Values estimated by a neural network for possibly hypothetical materials.

N2NbTe5Ti5Y (space group #71), (105) surface; an ML model of the study of adsorption in HSE06+D4 (starting from r²SCAN's structures); adsorption energy of Cl by HSE06+D4: -2.44 eV
Al3Au3Cu2Ge4La3Y3 (space group #25), (101) surface; ML-RPBE; adsorption energy of CO by RPBE: -1.10 eV
CuO4ZnZr (space group #15), (010) surface; ML-RPBE; adsorption energy of CO by RPBE: -0.51 eV
Ba8La8Pt9SiTe2 (space group #187), (11-20) surface; ML-RPBE; adsorption energy of H by RPBE: -0.50 eV
La2Ni2O5 (space group #62), (100) surface; an ML model of the study of adsorption in HSE06 (starting from r²SCAN's structures); adsorption energy of CO by HSE06: -0.87 eV
Mn3Sb8Sc4 (space group #115), (112) surface; ML-RPBE; adsorption energy of N by RPBE: 0.00 eV
CaNiO2 (space group #166), (10-14) surface; an ML model of the study of adsorption in HSE06 (starting from r²SCAN's structures); adsorption energy of O by HSE06: 2.96 eV
CsHo2Ni (space group #123), (102) surface; ML-RPBE; adsorption energy of H by RPBE: -0.55 eV
Ag3Au3CaScZn5 (space group #99), (111) surface; an ML model of the study of adsorption in HSE06 (starting from r²SCAN's structures); adsorption energy of H by HSE06: -0.26 eV
ordered AlSb0.5As0.5 (space group #33), (100) surface; ML-RPBE; adsorption energy of H by RPBE: 0.64 eV
Ca5Ti2N6 (space group C2/m), (11-2) surface; an ML model of the study of adsorption in HSE06 (starting from r²SCAN+rVV10's structures); adsorption energy of S by HSE06: -2.07 eV
stannite Cu2GeTe4Zn, (101) surface; an ML model of the study of adsorption in HSE06+D4 (starting from r²SCAN+rVV10's structures); adsorption energy of CO by HSE06+D4: -0.73 eV